Rough figures, taken from calculations and perturbed at random.

For Ga for Ge in the film (site 6, with 3 Ti, 1 Ge and 2 Si as neighbours) at a contact of amorphous Ti0.33(Si,Ge)0.67 on Si0.5Ge0.5, sample 3, the approximate HSE06+SOC ΔΦBn is about 0.03 eV.
Entry for the ScAg₄/F-terminated diamond(001) interface (remark: this method failed its lab check): approximate r²SCAN with HSE06 band edges ΦBp = about 4.4 eV.
As for I-42m Cu2WS4(001) on I4mm BaSrTi2O6(110) [perovskite (100)], the conduction-band edge of the film above that of the substrate with approximate r²SCAN+rVV10 with HSE06 band edges comes out at -1.1 eV.
In the approximate PBE0 description of the Oᵢ–Hf_{Si} complex in β-silicon nitride (remark: the host may rearrange around O_i(-2)), the binding energy Eb ((Hf_{Si}–Oᵢ)²⁻ formed from Hf_{Si}⁰ + Oᵢ²⁻, energy released on pairing) is 1.57 eV.
In this work, the ΦBp for HfSiO₄ with a Co₃Zr overlayer (remark: a learned potential made the glass; doubtful) at the approximate r²SCAN with HSE06 band edges level is 4.8 eV.
Property: (0/2-) CTL below the CBM; system: the Si_{Sc}–N_{O} complex in cubic scandium oxide; approximate HSE06 value: 0.23 eV.
For O_i at the Ge/Si₀.₂₅Ge₀.₇₅(001) heterointerface (1.59 × 10¹⁴ atoms per square centimeter) (remark: the alloy is an ordered stand-in), the impurity segregation energy (interface minus bulk Si₀.₂₅Ge₀.₇₅) at the approximate HSE06 level of theory is about -0.1 eV.
According to approximate r²SCAN with HSE06 band edges, the ΦBp for the ZrGe₂/ZnTe(001) interface (remark: this method failed a lab check: a barrier's change between two contacts on one III–V crystal; this method failed a lab check: a barrier's change between two nitrides or other such compounds on Si or Ge) equals 0.98 eV.
If you need the ΔΦBn for the Ga_Si defect coordinated to 2 Co and 3 Si at site 4 in plane 2 of Si/a-Co₀.₅₀Si₀.₅₀ junction sample 1, approximate r²SCAN (VASP, unrelaxed, k points: 2) gives about -0.05 eV.
Applied to Cu as an interstitial at the interface of Si on Si0.75Ge0.25(001) (1.66×10¹⁴ per cm²) (remark: the alloy is an ordered stand-in), approximate r²SCAN gives the energy of transfer from bulk Si₀.₇₅Ge₀.₂₅ to bulk silicon as about 0.03 eV.
The short answer is that the approximate r²SCAN impurity segregation energy (interface minus bulk In₀.₅Ga₀.₅As) for C in place of As at the interface of In0.5Al0.5As on In0.5Ga0.5As(001) (0.72×10¹⁴ per cm²) is about -0.18 eV.
The approximate r²SCAN+rVV10 prediction for the interface separation energy of P4/nmm BiOF(001) on P-4m2 AlInAs2(001) [zincblende (100)] is 0.36 J m-2.
With exchange and correlation described by approximate r²SCAN+rVV10 with HSE06 band edges, the conduction-band edge of the film above that of the substrate for tetragonal GeO₂(110) with a cubic KTaO₃(110) overlayer is about 0.4 eV.
